Estimates, from a fitted model

Columns: ML-estimated Debye temperature [K]; ML-estimated shear modulus [GPa]; ML-estimated microhardness [GPa]
PrAgSn (P6̄2m) 250 38.6 2.67
Pt₂Sb (Fd3̄m) 200 37.7 3.64
GaAs4Pt2 250 43.4 6.6
ErPdAs 260 49.9 4.46
Fe₀.₉Hg₀.₁Se 190 17.2 2.00
Au0.33Pd0.67Te2 190 24.1 1.55
Lu₀.₆Sc₀.₄MnSi 370 68 7.6
KNbEu 130 8.3 0.70
VSiTe₂.₄S₀.₆ 220 19.6 2.48
Li₄LaB 260 11.2 1.56
Sr2Cu2Mg(TeO)2 250 34.7 3.66
Nb₀.₉₄Zr₀.₀₆ 260 32.5 1.71
NH₂ 340 6.8 0.77
TaHgSe₂ (P6̄m2) 140 20.4 1.63
GdHo₂Co₂Pt₂ 210 37.8 4.70
Yb₀.₂Nb₀.₈FeSb 340 76 7.1
BaMgAs 250 26.8 2.88
TeFe₂Sn 220 28.2 3.10
Ti₂CrSe 410 70 5.7
CsTe₂ 120 8.2 0.90
GdRhSi₂ 330 58 6.5
CaPt₂Sb₂ 170 18.3 3.52
CuPt₃S₂ 220 38.1 3.35
EuB3 490 88 15.6
Pt(SbS₂)₂ (Pnma) 200 16.8 1.23
K₀.₉₂Cs₀.₀₈SbF₆ 180 7.1 1.03
TbRe₄Ni 280 85 10.0
Co2SbAs 360 71 6.2
VSb₂.₈₂In₀.₁₈ (Im3̄) 250 40.4 3.50
Ca₂CuTe₀.₉₈W₀.₀₂O₆ 460 60 8.1
LiGeAs 300 26.6 3.30
Sc₃Pd₄ 270 36.0 4.06